Estimated by a model fitted to DFT

Substitutional Mg on the Zr sublattice diffusing with a Zr vacancy in the -6 charge state in tetragonal ZrO2 was studied in ML-estimated HSE06, where its migration barrier equals 2.48 eV.